Machine-learning estimates, not calculations

Within ML-predicted r2SCAN+rVV10, Pm-3m ScPd3(100) on P63mc MoN(10-10) is found to have a work of separation of 3.7 J/m².